# Predictions of a model fitted to DFT for real and hypothetical materials (not simulated directly)

Te₀.₆₅As₀.₃₁Se₀.₀₄ glass
functional: ML-r2SCAN with HSE06's shift
remark: a learned potential made the glass; this method failed a lab check
estimated optical band gap (Tauc): 0.66 eV

CrIr on amorphous HfO2
functional: ML-DFT-r2SCAN
remark: a learned potential made the glass
unrelaxed work of separation: 2.76 J m-2

Hf₀.₅₃Al₀.₂₈Zr₀.₁₃La₀.₀₆O₁.₈₃ glass
functional: ML-r2SCAN+rVV10
remark: a learned potential made the glass
Young modulus: 143 GPa

CdCr₂Se₄ (space group Fd3̄m), (311) surface plane
functional: ML-r2SCAN+rVV10
ionisation energy: 5.15 eV

titanium monosilicide (001) (Pnma)/hafnium oxide (100) (Pca2₁) stack
functional: ML-r2SCAN+rVV10 with HSE06 band edges
remark: this method failed a lab check
electron injection barrier: 1.66 eV

LiBeCr(PO₄)₂ (space group P3), neutral vacancy on the oxygen sublattice (VO), O-rich
functional: ML-DFT-r2SCAN
formation energy E_f: 4.83 eV

strontium stannate/lead hafnate heterojunction on PbSnO₃(001)
functional: an ML model of a dielectric-dependent hybrid+SOC
remark: this method failed a lab check
conduction band lineup (PbHfO₃ measured from SrSnO₃): 0.66 eV

film of silver(001) on rock salt-type barium oxide (110)
functional: ML-r2SCAN+rVV10 with HSE06 band edges
electron injection barrier: 1.16 eV

Tl₂AgIn₃F₁₂ (space group P2₁/c)
functional: ML-DFT-r2SCAN
ΔE_f: -2.48 eV atom⁻¹

NbBr₂F₂ (space group Immm)
functional: ML-DFT-HSE06
estimated band gap E_g: 2.70 eV

Al₁₅TlFe₂Si₈Te₁₀ (space group C2)
functional: ML-DFT-HSE06
estimated band gap E_g: 1.01 eV

SiGe (Ge content 18.75%)/Zn₀.₃₇₅Cd₀.₁₈₇₅Mg₀.₄₃₇₅S₀.₄₃₇₅Se₀.₅₆₂₅ heterojunction on Si(001)
functional: ML-HSE06+SOC
remark: this method failed a lab check
conduction band lineup (Zn₀.₃₇₅Cd₀.₁₈₇₅Mg₀.₄₃₇₅S₀.₄₃₇₅Se₀.₅₆₂₅ measured from Si₀.₈₁₂₅Ge₀.₁₈₇₅): 0.15 eV

amorphous zirconia covered by crystalline W₃HfC₄, with 7 interfacial O atoms per nm²
functional: ML-DFT-r2SCAN
remark: a learned potential made the glass; this method failed a lab check
gate electrode EWF: 3.98 eV

AgScTi₂O₆ (space group P312)
functional: ML-PBE0
estimated band gap E_g: 4.27 eV

SiCNH glass (atomic ratio Si:C:N:H = 18:47:8:27, 2.711 g/cm3)
functional: ML-r2SCAN+rVV10
remark: a learned potential made the glass
Young modulus: 274 GPa

amorphous hafnium silicate covered by InTi
functional: ML-DFT-r2SCAN
remark: a learned potential made the glass
unrelaxed work of separation: 0.76 J m-2